Surrogate-model predictions

Formula; Method; Remark; W_sep [J m⁻²]
Cmcm YGe (010) grown on Fm-3m TiN (100); surrogate r2SCAN+rVV10; -; 1.39
P6₃/mmc Be (0001) grown on P6/mmm TaB₂ (0001); surrogate r2SCAN+rVV10; -; 4.46
film of Li (110) on SiO₂ (100) (rutile structure); surrogate r2SCAN+rVV10; this method failed a lab check: a work of adhesion's change between two substrates; 1.06
P6₃/mmc Co (10-11) grown on Cmc2₁ Mg₂PN₃ (100); surrogate r2SCAN+rVV10; this method failed a lab check: work of separation; 1.23
Pm-3m YAg (111) grown on Cmce Ba₅Sb₄ (201); surrogate r2SCAN+rVV10; this method failed a lab check: work of separation; 1.46
Pm-3m HfRu (100) grown on P6₃/mmc PtSb (10-10); surrogate r2SCAN+rVV10; -; 3.37
P-3m1 Ta2C(01-11) on Pm-3m ZrRh3(100); surrogate r2SCAN+rVV10; -; 5.22
P6₃/mmc Mo₂GaC (0001) grown on Pm-3m TiTc (111); surrogate r2SCAN+rVV10; -; 5.13
Fd-3m ScNi₂ (100) grown on R-3m GaGeTe (0001); surrogate r2SCAN+rVV10; this method failed a lab check: work of separation; 1.57
P6₃/mmc Co (0001) grown on P-4m2 InGaSb₂ (112) [zincblende (110)]; surrogate r2SCAN+rVV10; this method failed a lab check: work of separation; 1.86
P4/nmm Ba₂OTe (001) grown on Aea2 Si₂CN₄ (100); surrogate r2SCAN+rVV10; -; 0.55
C2/m CuAl (001) grown on Fm-3m LaMg₃ (100); surrogate r2SCAN+rVV10; -; 2.74
P-6m2 WC (10-10) grown on I4/mcm Cr₅B₃ (101); surrogate r2SCAN+rVV10; -; 5.97
Fm-3m Pt (110) grown on P2₁3 ZrOS (110); surrogate r2SCAN+rVV10; this method failed a lab check: work of separation; 2.03
P4/mmm Ba2Nb5O9(001) on F-43m VFeSb(110); surrogate r2SCAN+rVV10; this method failed a lab check: work of separation; 1.41
P6/mmm LaZn5(10-10) on P6222 NbGe2(10-10); surrogate r2SCAN+rVV10; -; 2.78
Pnma Ir3Si4(100) on P-4m2 AlInP2(100) [zincblende (110)]; surrogate r2SCAN+rVV10; this method failed a lab check: work of separation; 1.85
C2/m Nb₆C₅ (021) grown on Fm-3m Ag (110); surrogate r2SCAN+rVV10; -; 2.26
I4/mcm KN₃ (112) grown on Fm-3m LiBr (100); surrogate r2SCAN+rVV10; -; 0.31
I4₁md TaAs (001) grown on Pm-3m YMg (100); surrogate r2SCAN+rVV10; -; 3.32
P3₁21 GeO₂ (10-11) grown on P6₃mc AlN (10-10); surrogate r2SCAN+rVV10; -; 1.88
Fm-3m Cu(111) on Fd-3m Pd13Te3(111); surrogate r2SCAN+rVV10; -; 2.91
Fm-3m ZrN (100) grown on Pm-3m TbMg (100); surrogate r2SCAN+rVV10; -; 2.19
Pnma BaBr₂ (100) grown on R3m GeTe (11-20); surrogate r2SCAN+rVV10; -; 0.31
P2₁/m ZrTe₃ (001) grown on I4/mmm HfH₂ (112); surrogate r2SCAN+rVV10; -; 1.36
film of Rh (111) on B-terminated Mo₂B (001) (CuAl2 structure); surrogate r2SCAN+rVV10; this method has passed no lab check, and failed one on pairs that react; 5
Pnma LaYO₃ (100) grown on P-3m1 Pr₂O₂S (0001); surrogate r2SCAN+rVV10; -; 1.38
Pm-3m VTc (111) grown on Pm-3m TiRu (100); surrogate r2SCAN+rVV10; -; 4.86
Pm-3n V₃Sn (110) grown on I4/mmm Rb₂HgO₂ (001); surrogate r2SCAN+rVV10; this method failed a lab check: work of separation; 0.38
I4/mmm SrO₂ (001) grown on Fm-3m LiCl (100); surrogate r2SCAN+rVV10; -; 0.72
Pbcn FeAl₃Si₂ (100) grown on Fm-3m NdTe (100); surrogate r2SCAN+rVV10; -; 1.32
P6₃/mmc Nb₂GaC (0001) grown on Fd-3m Si (100); surrogate r2SCAN+rVV10; this method failed a lab check: work of separation; 3.92